Surrogate-model predictions

CuScS2 (11-20) (P3m1) with a CdSiAs2 (101) (I-42d) overlayer | ML-r²SCAN+rVV10 | work of interfacial separation 0.54 J/m²
Fm-3m Xe(111) on R-3m Ba3V2O8(0001) | ML-r²SCAN+rVV10 | work of interfacial separation 0.17 J/m²